Machine-learning estimates for known or invented materials.

1. Pb$_2$Co$_3$N [P4$_1$32, no. 213]: ML-r²SCAN reflectance (550 nm) 52.2 %
2. Bi$_2$Eu$_2$ZnO$_6$ [C2/c, no. 15]: ML-r²SCAN+U interband ε2 (0.75 eV) 5.9
3. Zn$_4$Ba$_4$O [Pm, no. 6]: ML-r²SCAN cohesive energy 2.55 eV/atom
4. Sr$_3$Ga$_3$SbSn$_2$O$_{14}$ [P321, no. 150], nitrogen incorporated on the oxygen sublattice, in the growth that favours it most: ML-r²SCAN with HSE06 band edges (remark: further charges may be stable) formation energy with Fermi level at valence band top (charge +2) 0.24 eV
5. Hf$_3$SiGe$_2$S$_{12}$ [Amm2, no. 38]: ML-r²SCAN and r²SCAN+rVV10 birefringence 0.380
6. InAlAs (In content 75%)/In$_{0.125}$Al$_{0.25}$Ga$_{0.625}$As on GaAs(001): ML-HSE06 + spin-orbit coupling predicted first layer's gap 0.92 eV
7. In$_2$La$_3$Si$_4$ [C2/m, no. 12]: ML-r²SCAN absorption of a small sphere in water (700 to 1350 nm) 5.14 μm²/μm³
8. Cd$_5$PuBH$_4$Br$_{13}$ [Pc, no. 7]: ML-r²SCAN+rVV10 distance to the next conduction band of its spin 0.01 eV
9. RhYCl$_3$F$_3$ [Cm, no. 8]: ML-r²SCAN vibrational free energy (298 K) 0 meV/atom
10. rhombohedral barium hexafluorostannate (10$\bar{1}$0) on a hexagonal zinc oxide (0001)A substrate: ML-r²SCAN+rVV10 with HSE06 band edges conduction offset (film less substrate) 1.66 eV
11. TlUTe$_8$HPo$_2$ [P2$_1$/c, no. 14]: ML-HSE predicted band gap with spin-orbit coupling 0.70 eV
12. Cu$_2$SrBa [Pnma, no. 62]: ML-r²SCAN resistivity times mean free path 35.0 ×10⁻¹⁶ Ω m²